monoclinic TiTm2Y2SiO10 [P21, no. 4], calculated at 300 K by ML-r2SCAN → isotope-pure lattice thermal conductivity (LTC) 3.18 W/mK
Fm-3m Al (100)/Pnma SrSnO3 (001) junction, coincidence cell 2 by ML-r²SCAN+rVV10 (remark: this method failed a lab check) → separation work 2.41 J/m^2
orthorhombic BaICl(011) surface [Pnma, no. 62] by ML-r²SCAN+rVV10 → VBM depth below vacuum 6.62 eV
monoclinic C5H4O2N2 [P21, no. 4] by ML-r²SCAN+rVV10 → m_e* 4.6 mₑ
amorphous Ta43Al38Mo19 oxide by ML-r²SCAN with HSE06's shift (remark: a learned potential made the glass; this method failed a lab check) → predicted Tauc band gap 4.21 eV
junction between β-Al1.5In0.5O3 and β-Al0.75Ga1.25O3, pseudomorphic on β-Al0.25Ga1.75O3(−201) by an ML model of a dielectric-dependent hybrid + spin-orbit coupling (remark: this method failed a lab check) → valence-band edge of β-Al1.5In0.5O3 above that of β-Al0.75Ga1.25O3 0.09 eV
GaAs (110)–PdSn3 interface by ML-r2SCAN → energy per unit interface area 0.67 J/m^2
junction between In0.5Ga0.5P and In0.4375Ga0.5625P, pseudomorphic on GaAs0.125P0.875(001) by ML-HSE06 + spin-orbit coupling (remark: this method failed a lab check) → valence-band edge of In0.5Ga0.5P above that of In0.4375Ga0.5625P 0.01 eV